Machine-learning estimates, not calculations

cubic BaSe(100) covered by pyrochlore Ca2Ta2O7(100)
functional: ML-predicted r2SCAN+rVV10
work of separation: 0.7 J/m²